Surrogate-model predictions

Within ML-predicted HSE06, a nearest-neighbor pair of a N atom at an interstitial site and La replacing a Hf atom in monoclinic HfO2 (remark: shallow levels aren't counted) is found to have a depth of the +2/+1 level below the CBM of 4.45 eV.